Compound, Space group, System, Theory, Remark, Result
LaVO4, No. 15, -, ML-HSEsol, -, electronic permittivity 4.07
MgZnBe2Te4, I-4, -, ML-r2SCANh, -, formation energy -0.65 eV/atom
BL ThZrTe4, -, -, ML-r2SCAN+rVV10, this method failed a lab check, work of separation 0.283 J/m²
Bi2Zn4S9, P-3c1, -, ML-DFT-r2SCAN, -, mean lattice thermal conductivity with one isotope of each element at 300 K by the Boltzmann equation in r2SCAN 1.36 W/(m K)
amorphous B0.7Ga0.3O1.5 on a WS2 monolayer substrate, -, -, ML-r2SCAN with hybrid band edges, a learned potential made the glass; this method failed a lab check, electron barrier 1.61 eV
SnRhF6(11-23) slab, No. 148, from the bulk band edges, ML-DFT-r2SCAN, -, ionization potential 7.11 eV
Cd(0001) on YPO4(100) (zircon structure), -, -, ML-r2SCAN+rVV10 with HSE06 band edges, -, electron barrier 3.16 eV
CuMgPt2O6, No. 65, -, ML-DFT-r2SCAN, -, electron effective mass 3.4 m_e
amorphous aluminum silicon oxynitride (Al0.6Si0.4O0.959N0.494), -, -, ML-DFT-r2SCAN, a learned potential made the glass, formation energy -2.33 eV/atom
Ta2Mo2SiB6, No. 65, -, ML-DFT-r2SCAN, -, shear modulus 179 GPa
Li2TaCrCo2C2, No. 187, -, ML-DFT-PBEsol, -, shear modulus 69 GPa
Mg5Al6V4O24, No. 98, -, ML-DFT-HSE06, -, static dielectric constant 10.8
kesterite Ag2ZnSnTe4, -, vanadium-on-Zn substitution, ML-DFT-HSE06, further charges may be stable, transition level above valence band (0/-1) 1.15 eV
TlPa3O8, P-3m1, -, ML-DFT-r2SCAN, without LO-TO splitting, highest zone-center phonon 691 cm-1
Cs2NpCl6, No. 12, -, ML-r2SCAN+rVV10, -, electron effective mass 15.3 m_e
MgCl2, P42/mnm, (110) surface, ML-DFT-r2SCAN, -, ionization potential 8.17 eV
Mo3Br4OF23, No. 160, -, ML-DFT-HSE06, -, electronic permittivity 2.44
AlSb0.125P0.875/AlAs interface on a (110) InP substrate, -, -, ML-HSE06 with spin–orbit coupling, this method failed a lab check, electron barrier from the first layer into the second 0.39 eV
Al4Ge9SiO26, P1, -, ML-DFT-r2SCAN, without LO-TO splitting, highest zone-center phonon 1069 cm-1
amorphous S0.37Ge0.36Si0.18Se0.09, -, -, ML-r2SCAN+D3, a learned potential made the glass, formation energy -0.23 eV/atom
La3Ga27FeRu2, No. 99, -, ML-DFT-r2SCAN, -, shear modulus 40.9 GPa
NaScS2, R-3m, -, ML-DFT-r2SCAN, without LO-TO splitting, highest zone-center phonon 334 cm-1
Mn2WO4, I41/amd, -, ML-r2SCAN+U, -, mean linear thermal expansion at 300 K 5.4 ppm/K
Ce6Pa2P3H14, No. 25, -, ML-DFT-r2SCAN, -, bulk modulus 75 GPa
Zn3Al12Ge, No. 123, -, ML-DFT-r2SCAN, -, formation energy 0.07 eV/atom
AgCuPbSiTe4, No. 82, "Cu-on-Pb antisite, growth conditions most conducive to defect formation", ML-r2SCAN+rVV10 with HSE06 band edges, further charges may be stable, formation energy with Fermi level in mid gap 0.24 eV
Ra2ZrO4, I4/mmm, -, ML-r2SCAN0, -, predicted band gap 5.76 eV
Sr2LaV3O9, No. 12, -, ML-DFT-r2SCAN, -, electron effective mass 1.47 m_e
Ba5Zn4Ga, No. 131, -, ML-DFT-r2SCAN, -, resistivity at 300 K 67 μΩ cm
Mg2HgSe3, No. 43, -, ML-DFT-r2SCAN, -, hole mass 1.19 m_e
Sr16Al24PO48Se3, F-43m, -, ML-DFT-HSE06, -, predicted band gap 0.20 eV
amorphous Hf0.57Al0.25Zr0.14La0.04O1.86, -, -, ML-r2SCAN+rVV10, a learned potential made the glass, density 7.53 g/cm³